Machine-learning estimates for known or invented materials (not first-principles results):

ML-r2SCAN gives Mn6IrPd (Fm-3m) a bulk modulus B_0 of 124 GPa. ML-r2SCAN predicts that CuGa2Pt (Pmm2) has a bulk modulus B_0 of 140 GPa. ML-r2SCAN predicts that BaGeN (C2) has a bulk modulus B_0 of 40.1 GPa. ML-r²SCAN+rVV10 predicts that Zn12GaAl3Sb8S10 (P2_1) has a bulk modulus B_0 of 63 GPa. ML-r²SCAN+rVV10 gives Sr5Ca5Ga5Si2Ni3 (C2/m) a bulk modulus B_0 of 37.8 GPa. ML-r²SCAN+rVV10 gives Ba2AuGe (R-3m) a bulk modulus B_0 of 23.6 GPa. ML-r²SCAN+U gives Mn6Te2O9 (P-31m) a bulk modulus B_0 of 70 GPa. ML-r2SCAN gives Rb4Au8Ga (C2/m) a bulk modulus B_0 of 43.2 GPa. ML-r²SCAN+rVV10 gives Ca6ScSi3Ge3Rh8 (C2/m) a bulk modulus B_0 of 97 GPa. ML-PBEsol predicts that Mn4Pt6O19 (I23) has a bulk modulus B_0 of 135 GPa. ML-r²SCAN+rVV10 gives KBiTeS (P2_1/c) a bulk modulus B_0 of 29.4 GPa. ML-r²SCAN+U gives ZnMnMoO6 (P4_2nm) a bulk modulus B_0 of 208 GPa. ML-r2SCAN gives TlAg4Se3 (P4/mmm) a bulk modulus B_0 of 44.9 GPa. ML-r2SCAN gives Pd3Te4 (R-3m) a bulk modulus B_0 of 61 GPa. ML-r2SCAN predicts that Zn3NiRuRhIn3 (P-6) has a bulk modulus B_0 of 129 GPa. ML-r2SCAN gives Y4AlBi2 (I4/mcm) a bulk modulus B_0 of 55 GPa.